ML estimates for possibly hypothetical materials (not first-principles results)

Q: What does ML-r2SCAN+rVV10 with HSE06 band edges give for As on S's site in Sr6SeS5 [C2/m] (in the growth that favours it most) (remark: further charges may be stable)?
A: The formation energy with Fermi level in mid gap is 0.81 eV.

Q: What does ML-r2SCAN+rVV10 give for Fm-3m TiC(100) on Fm-3m Na2Te(111) (remark: this method failed a lab check)?
A: The work of separation is 0.42 J/m².

Q: What does ML-vdW-DF-cx give for Na3HgF6 [R3]?
A: The formation energy is -2.14 eV per atom.

Task: estimate the ML-r2SCAN meta-GGA result for the (101) surface of ScAl3O6 [P21].
Answer: surface energy 1.65 J/m²